Properties predicted by machine learning for real and hypothetical materials:

ML-r2SCAN+rVV10 predicts that P3_121 GaAsO4 (0001) on a Fm-3m CaF2 (111) substrate has a minimum interfacial distance of 1.89 Å.

ML-r²SCAN predicts that double perovskite Ca2InNbO6 (at 300 K) has a phononic part of the thermal conductivity of 4.6 W/mK.

ML-r²SCAN gives CaPt(CoO3)2 (space group #148) a Debye temperature θD from the average phonon frequency of 785 K.

ML-r²SCAN gives Sr5YB6Rh9 (space group #71) an imaginary part of the interband dielectric function at 1.5 eV of 18.5.

ML-r²SCAN predicts that RbNa3Li12Ge4O16 (space group #87) has a phonon free energy at 100 K of 68.9 meV/atom.

ML-r²SCAN predicts that Y4Rh2Zn (space group #166) has a bulk modulus B of 80 GPa.

ML-r²SCAN predicts that Yb5Si3 (space group P63/mcm) has a stiffness matrix element C13 of 26 GPa.

ML-r²SCAN gives Sc5TaIr4 (space group #123) a ν of 0.306.

ML-r²SCAN predicts that La2(CN2)3(60-1) (space group #12) (from the bulk band edges) has an electron affinity of 2.68 eV.

ML-r²SCAN gives GaPd (space group #12) an unscreened Drude plasma energy of 5.59 eV.

ML-r²SCAN predicts that LiZr3Pd2N (space group P4/mmm) has an ε1 at 633 nm of 0.0.

ML-r2SCAN+rVV10 predicts that P63/mmc BN(0001) on I-42d ZnGeP2(101) has an interface dipole Δ of -0.36 eV.

ML-r2SCAN+rVV10 predicts that Im-3m Nb (111) on a Pnma PtSi (011) substrate has a ΔΦ (Nb relative to PtSi) of -1.31 eV.

ML-r2SCAN with HSE06 band edges gives the point defect Al_B in BeAlO(BO3) (space group #37) (in the growth that favours it most) (remark: further charges may be stable) a formation energy at the VBM for charge state 0 of 1.87 eV.

ML-r²SCAN predicts that La2Rh3Sb (space group Pm-3m) has a root-mean-square Fermi velocity of 3.93 ×10⁵ m/s.

ML-r²SCAN gives Mn8Nb3V3Si2 (space group #63) an imaginary part of the interband dielectric function at 3 eV of 19.8.

ML-r²SCAN gives Cr6TiF12 (space group R-3) a phonon free energy at 50 K of 47.6 meV/atom.

ML-r²SCAN gives Cs2Cr2Sb3AsS14 (space group #5) a specific heat capacity at constant volume cV (T = 298 K) of 0.396 J g⁻¹ K⁻¹.

ML-r²SCAN predicts that Y3HfMn2S8 (space group C2/m) has a spin polarisation P(EF) of -52 %.

ML-r2SCAN+rVV10 predicts that Im-3m Mo (110) on a P-3m1 La2O2S (0001) substrate has an interface dipole Δ of 2.26 eV.

ML-r2SCAN+rVV10 predicts that Cs3Mn3GaAs6 (space group #7) has a net magnetization of 0.152 Bohr magnetons per atom.

ML-r²SCAN predicts that AgScSi3O8 (space group #2) has a highest Γ-point LO phonon wavenumber of 1191 cm⁻¹.

ML-r²SCAN gives SrPdScSe3 (space group #11) a speed of sound (transverse waves) of 2.01 km/s.

ML-r2SCAN+rVV10 shifted to the HSE06 gap predicts that KCdIrCl6 (space group #149) has a real part of the refractive index at 589 nm with the electric field perpendicular to c of 1.87.